# Output of a DFT surrogate (not calculations)

monoclinic gallium(III) telluride (Ga2Te3) (space group Cc, no. 9) / ML-r2SCAN and r2SCAN+rVV10 / ε_ion 3.08
cubic Sr6HfSe8 (space group Fm-3m, no. 225) / ML-r2SCAN and HSE06 / ε_ion 6.4
hexagonal KSiS2 (space group P6_3/mmc, no. 194) / ML-r²SCAN / ε_ion 3.51
monoclinic TlFPO3 (space group P2_1/c, no. 14) / ML-r²SCAN / ε_ion 8.6
tetragonal KLiBeS2 (space group I-4m2, no. 119) / ML-r2SCAN and r2SCAN+rVV10 / ε_ion 4.19
monoclinic Ba10ThW6N20 (space group P2_1/m, no. 11) / ML-r²SCAN / ε_ion 12.3
triclinic MnAuF5 (space group P-1, no. 2) / ML-r2SCAN and HSE06 / ε_ion 3.06
triclinic LaZnO2(O2) (space group P-1, no. 2) / ML-r2SCAN+U and HSE06 / ε_ion 8.3
trigonal Ca3Mn2TiO9 (space group P-3m1, no. 164) / ML-r2SCAN+U and HSE06 / ε_ion 51
orthorhombic Y3CoO6 (space group Cmc2_1, no. 36) / ML-r2SCAN+U and HSE06 / ε_ion 10.8
orthorhombic magnesium titanate (MgTiO3) (space group Pnma, no. 62) / ML-r²SCAN / ε_ion 121
Sr4Ge2Te (space group I-42d) / ML-r2SCAN and r2SCAN+rVV10 / ε_ion 9.8
orthorhombic Na3Ac2Al6In3O18 (space group Amm2, no. 38) / ML-r²SCAN / ε_ion 9.9
tetragonal mercury gallium selenide (HgGa2Se4) (space group I-4, no. 82) / ML-r²SCAN / ε_ion 4.9
tetragonal BaCaTi2N4 (space group P4mm, no. 99) / ML-r²SCAN / ε_ion 22.8
tetragonal AgGaI4 (space group I-4, no. 82) / ML-r2SCAN and r2SCAN+rVV10 / ε_ion 1.62
orthorhombic MnV6Cl4O6 (space group Cmcm, no. 63) / ML-r2SCAN+U and HSE06 / ε_ion 3.56
triclinic Ba2Sr7MnBeO11 (space group P-1, no. 2) / ML-r²SCAN / ε_ion 17.4
orthorhombic BaNaLiSnF6 (space group Pnma, no. 62) / ML-r2SCAN+U and HSE06 / ε_ion 9.6
NaRhO2 (space group R-3m) / ML-r²SCAN / ε_ion 3.59
Eu2Co(SO4)2(TeO3)2 (space group P-1) / ML-r2SCAN+U and PBEsol+U / ε_ion 6.8
monoclinic AgFeSi2O6 (space group C2/c, no. 15) / ML-r2SCAN+U and HSE06 / ε_ion 6.7
orthorhombic (H3O)ZnCl3 (space group Pnma, no. 62) / ML-r2SCAN and r2SCAN+rVV10 / ε_ion 2.84
rhombohedral Ca2Sn7O16 (space group R-3, no. 148) / ML-r²SCAN / ε_ion 6.8